Estimated by a model fitted to DFT

Within ML-predicted r2SCAN+rVV10, Pm-3n Nb3Au(110) on Fd-3m LaNi2(100) is found to have a work of separation per unit area of 3.63 J/m². TiAlN2(001) [rock salt (100)]/CaSb2O6(10-11) was studied in ML-predicted r2SCAN+rVV10 (remark: this method failed a lab check: work of separation), where its work of separation per unit area equals 2.76 J/m². Within ML-predicted r2SCAN+rVV10, ErMg(100)/TiW(111) [bcc (111)] is found to have a work of separation per unit area of 3.52 J/m². Within ML-predicted r2SCAN+rVV10, WB(001)/TiAl3(001) is found to have a work of separation per unit area of 4.24 J/m². YbIn(111)/TmTl(110) was studied in ML-predicted r2SCAN+rVV10, where its work of separation per unit area equals 1.79 J/m². LaS(100)/TiSi2(001) [Fddd] was studied in ML-predicted r2SCAN+rVV10, where its work of separation per unit area equals 1.87 J/m². Within ML-predicted r2SCAN+rVV10, cubic GeTe(111)/ThSiO4(100) is found to have a work of separation per unit area of 0.48 J/m². Within ML-predicted r2SCAN+rVV10, rhombohedral Ga2O3(10-11)/Ca2Ge(100) is found to have a work of separation per unit area of 2.39 J/m². Within ML-predicted r2SCAN+rVV10, Ir3Si4(100)/SrBi2Ta2O9(100) (remark: this method failed a lab check: work of separation) is found to have a work of separation per unit area of 2.25 J/m². PtS(110)/NaRhO2(0001) was studied in ML-predicted r2SCAN+rVV10, where its work of separation per unit area equals 1.01 J/m². MgPdF6(01-12)/BaSb2O6(10-11) was studied in ML-predicted r2SCAN+rVV10, where its work of separation per unit area equals 0.74 J/m². Within ML-predicted r2SCAN+rVV10, LaMg3(110)/RuP2(010) (remark: this method failed a lab check: work of separation) is found to have a work of separation per unit area of 2.59 J/m². Within ML-predicted r2SCAN+rVV10, Na3OCl(110)/monoclinic BiVO4(11-1) is found to have a work of separation per unit area of 1.21 J/m². Within ML-predicted r2SCAN+rVV10, the Ta(110)/BaF2(111) (fluorite structure) interface (remark: this method failed a lab check: a work of adhesion's change between two substrates) is found to have an interface separation energy of 0.79 J/m². Within ML-predicted r2SCAN+rVV10, SrP(10-10)/Cu2CdGeS4(010) is found to have a work of separation per unit area of 1.01 J/m². Within ML-predicted r2SCAN+rVV10, Ni3N(0001)/Co2MnSi(111) is found to have a work of separation per unit area of 4.24 J/m².